Estimates, from a fitted model

For each compound: ML-estimated enthalpy of formation [eV/atom]; ML-estimated volume per atom [Å³ per atom]
ThMg2GeTe2Se4 = -1.14, 27.7